{"compound": "MgPtC2", "space_group": "Amm2", "system": "neutral platinum-site vacancy, Pt-rich", "method": "ML-r²SCAN", "defect formation energy [eV]": 2.4}
{"compound": "Tm3ScS6", "space_group": "Ia-3", "system": "neutral sulfur-site vacancy, S-rich", "method": "ML-r2SCAN+rVV10", "defect formation energy [eV]": 4.8}
{"compound": "Sc11Ge10", "space_group": "I4/mmm", "system": "neutral scandium-site vacancy, Sc-rich", "method": "ML-r²SCAN", "defect formation energy [eV]": 2.0}
{"compound": "TiPd3In2", "space_group": "P4/mmm", "system": "neutral palladium-site vacancy, Pd-rich", "method": "ML-r²SCAN", "defect formation energy [eV]": 1.2}
{"compound": "CaMg11Zn", "space_group": "C2/m", "system": "neutral calcium-site vacancy, Ca-rich", "method": "ML-r²SCAN", "defect formation energy [eV]": 2.3}
{"compound": "TiAgAl", "space_group": "P63/mmc", "system": "neutral Ag vacancy, Ag-rich", "method": "ML-r²SCAN", "defect formation energy [eV]": 1.2}
{"compound": "K6WN4", "space_group": "P4_2/nmc", "system": "neutral potassium-site vacancy, K-rich", "method": "ML-r²SCAN", "defect formation energy [eV]": 1.1}
{"compound": "Y7Ge", "space_group": "C2/m", "system": "neutral yttrium-site vacancy, Y-rich", "method": "ML-r²SCAN", "defect formation energy [eV]": 1.4}
{"compound": "Mn2Pt5Ga", "space_group": "Cmmm", "system": "neutral manganese-site vacancy, Mn-rich", "method": "ML-r²SCAN", "defect formation energy [eV]": 2.3}
{"compound": "Sc6Mn7NiP2", "space_group": "Amm2", "system": "neutral Mn vacancy, Mn-rich", "method": "ML-r²SCAN", "defect formation energy [eV]": 1.2}
{"compound": "Tb4La2O9", "space_group": "P2_1/c", "system": "neutral lanthanum-site vacancy, La-rich", "method": "ML-r²SCAN", "defect formation energy [eV]": 12.4}
{"compound": "Ga2AlSb3", "space_group": "I-4m2", "system": "neutral gallium-site vacancy, Ga-rich", "method": "ML-r2SCAN+rVV10", "defect formation energy [eV]": 2.4}